Crystal	Symmetry	System	Method	Remark	Result
Ca₃Y₂ZnSi₃Ni(013)	P2₁/m	-	an ML model of the study of adsorption in HSE06 (starting from r²SCAN's structures)	-	adsorption energy of C by HSE06 2.15 eV
yttrium scandium boride YSc₂B₆	P6/mmm	(112̄0) surface plane	ML-DFT-r2SCAN	-	surface energy 2.48 J/m2
NiCr2Ge4O12	C2	-	ML-r²SCAN+U	-	hole mass 11.9 m_e
AgH3C5O3Se	P-1	Ag migration by the vacancy mechanism, charge: 1, path: the easiest	ML-HSE06 on a learned potential's paths	-	migration barrier 0.59 eV
1L-Bi₂Se₃ supported on TiS₂	-	-	ML-r²SCAN+rVV10	-	unrelaxed work of separation 0.25 J/m²
sodium palladium selenide Na₂PdSe₂	Immm	-	ML-r²SCAN+rVV10	-	mean electron effective mass 0.47 m_e
C₄₉-TiSi₂/β-Ga₂O₃(2̄01) interface	-	-	ML-r²SCAN with HSE06 band edges	this method failed a lab check	electron barrier -0.14 eV
Co₂Al₂Po₃S₃	Cmm2	-	ML-DFT-r2SCAN	-	mean lattice thermal conductivity with one isotope of each element at 300 K by the Boltzmann equation in r2SCAN 4.4 W/(m K)
BaSrFeF7	P2/c	(121) surface, from the bulk band edges	ML-r²SCAN+U	-	ionization energy 8.24 eV
Rh(111) on top of fluorite-type CdF₂(110)	-	-	ML-r²SCAN+rVV10 with HSE06 band edges	-	electron barrier 1.06 eV
amorphous Zr45Mg43Ti12 oxide	-	-	ML-r²SCAN+rVV10	a learned potential made the glass	Young's modulus 132 GPa
Si(100) [Fd3̄m] with a Ca₃PN(110) [Pm3̄m] overlayer, fit 3	-	-	ML-r²SCAN+rVV10 with HSE06 band edges	-	valence offset (film less substrate) 0.05 eV
interface of InₓAl₁₋ₓAs (x = 0.8125) with InₓGa₁₋ₓP (x = 0.875), coherently strained to (110)-oriented GaSb	-	-	ML-HSE06 + SOC	this method failed a lab check	hole barrier from the first layer into the second 0.17 eV
CaS(100) [Fm3̄m] with a MgBr₂(0001) [P3̄m1] overlayer	-	-	ML-r²SCAN+rVV10 with HSE06 band edges	-	valence offset (film less substrate) -2.68 eV
HgAl2O4	Fd-3m	(310) surface, from the bulk band edges	ML-DFT-HSE06	-	ionization energy 6.94 eV
indium tungsten nitride In₃WN₅	Pnma	interstitial magnesium (Mgᵢ)	an ML model of the study of a defect (r²SCAN, against HSE06's band edges)	further charges may be stable	defect's formation energy in mid-gap, under the growth that favours it 1.01 eV
RbLuS₂(0001) [R3̄m]/Te₂O₅(001) [P2₁] interface	-	-	ML-r²SCAN+rVV10	this method failed a lab check	work of separation 0.53 J/m²
Sc₃Si₅/CdS(0001) interface	-	-	ML-DFT-r2SCAN	-	interface energy -1.08 J/m²
barium titanium sulfide Ba₃TiS₅	I4/mcm	aluminum incorporated on the titanium sublattice (AlTi), in the growth that favours it most	ML-r²SCAN+rVV10 with HSE06 band edges	further charges may be stable	formation energy with Fermi level in mid gap -0.35 eV
Ru₂Ag₅SeF₁₃	Fddd	-	ML-DFT-r2SCAN	-	electronic permittivity 3.80
intermetallic Ca₂CoRh₃Ga₄	P4̄m2	-	ML-DFT-r2SCAN	-	plasma frequency 3.18 eV
dysprosium indium boride DyInB₄	Pbam	-	ML-DFT-r2SCAN	-	phonon-limited resistivity at 300 K 17.5 μΩ cm
AlRbSi₇P₂	P2₁/m	-	ML-DFT-HSE06	-	predicted band gap 1.04 eV
MgGe2O5	P-1	Mg migration by the vacancy mechanism, charge: 2, path: the easiest	ML-HSE06 on a learned potential's paths	-	migration barrier 2.65 eV
BIO₅	C2/c	-	ML-DFT-r2SCAN	-	mean electron effective mass 0.76 m_e
Pt(111) on Y2SiO5(001) (X2 oxyorthosilicate structure)	-	-	ML-r²SCAN+rVV10	this method failed a lab check	work of separation 1.11 J/m²
1L-WS₂ supported on Sb(0001)	-	-	ML-r²SCAN+rVV10 with HSE06 band edges	this method failed a lab check	electron barrier 0.40 eV
copper zinc radium selenide Cu₂ZnRaSe₄	C2	neutral radium monovacancy (VRa), Ra-rich	ML-r²SCAN+rVV10	-	formation energy 6.14 eV
intermetallic LaNi₂Al(101̄0)	P6₃/mmc	-	ML-DFT-r2SCAN	-	surface energy 1.50 J/m2
iron gallium germanide Fe₃GaGe₂	P6/mmm	(101̄3) surface plane	an ML model of the study of adsorption in HSE06+D4 (starting from r²SCAN+rVV10's structures)	-	adsorption energy of H by HSE06+D4 -0.68 eV
1L-GaSe supported on Td-MoTe₂	-	-	ML-r²SCAN+rVV10	-	unrelaxed work of separation 0.23 J/m²
W₄In₂LiNaO₁₆	P3̄1m	-	ML-GW (G₀W₀@r²SCAN)	-	predicted band gap 5.41 eV